Neural-network predictions for real and hypothetical materials

compound, symmetry, case, functional, result
ScGe2TaO8, No. 119, at 300 K, ML-r²SCAN, isotopically pure lattice thermal conductivity 11.0 W/(m K)
InZr4Se8(0001) surface, No. 166, -, ML-r²SCAN, work function 4.17 eV